ML estimates

* AgNbO₃/SrTi₀.₅Sn₀.₅O₃ heterojunction, coherently strained to (001)-oriented LSAT: an ML model of a dielectric-dependent hybrid with spin–orbit coupling (remark: this method failed a lab check) valence band offset Ev(AgNbO₃) − Ev(SrSn₀.₅Ti₀.₅O₃) 1.41 eV
* As₂₅S₂₉Sb₂₅Se₂₁ glass: ML-r2SCAN+rVV10 (remark: a learned potential made the glass) E 18.7 GPa